Estimates for ideal, clean interfaces

YGe(001) (Cmcm)/PtCoO2(0001) (R-3m) interface; ML-estimated r2SCAN+rVV10; ideal work of separation (W_sep): 4.7 J/m^2
PtCoO2(11-20) (R-3m)/CoGa(110) (Pm-3m) interface; ML-estimated r2SCAN+rVV10; ideal work of separation (W_sep): 2.5 J/m^2
Ir2Si(001) (Pnma)/SrSn(001) (Cmcm) interface; ML-estimated r2SCAN+rVV10; ideal work of separation (W_sep): 2.1 J/m^2
SrPd2(110) (Fd-3m)/FeP2(101) (Pnnm) interface; ML-estimated r2SCAN+rVV10 (remark: this method failed a lab check: work of separation); ideal work of separation (W_sep): 2.6 J/m^2
Cu(100) (Fm-3m)/Cu2HgSiS4(010) (Pmn2_1) interface; ML-estimated r2SCAN+rVV10 (remark: this method failed a lab check: work of separation); ideal work of separation (W_sep): 1.2 J/m^2
ZrS(001) (P4/nmm)/AlTi4N3(0001) (P6_3/mmc) interface; ML-estimated r2SCAN+rVV10; ideal work of separation (W_sep): 3 J/m^2
Sr(111) on CaSnO3(001) (orthorhombic perovskite structure); ML-estimated r2SCAN+rVV10 (remark: this method failed a lab check: a work of adhesion's change between two substrates); separation work: 2.3 J/m^2
Fd-3m Si(110) on Cmce BaB2Se6(001); ML-estimated r2SCAN+rVV10; ideal work of separation (W_sep): 1 J/m^2